# Output of a DFT surrogate for possibly hypothetical materials

We ran ML-r²SCAN+U on Li3Cr2VO6 [C2/m, No. 12] and found that its Debye temperature is 723 K. When Ni3RhSe4 [P-43m, No. 215] is calculated with ML-r2SCAN, the Debye temperature is 239 K. When Ba2YWO6 [C2/m, No. 12] is calculated with ML-r²SCAN+U, the Debye temperature is 393 K. We ran ML-r²SCAN+rVV10 on Eu3InO [Pm-3m, No. 221] and found that its Debye temperature is 221 K. When Ca3Eu2Zn30Ge15P5 [Cmmm, No. 65] is calculated with ML-r2SCAN, the Debye temperature is 336 K. We ran ML-r2SCAN on Co3Pd4 [Immm] and found that its Debye temperature is 352 K. We ran ML-r²SCAN+rVV10 on HgP2 [P21/c] and found that its Debye temperature is 253 K. When Rh2AgPt2 [Immm] is calculated with ML-r2SCAN, the Debye temperature is 316 K.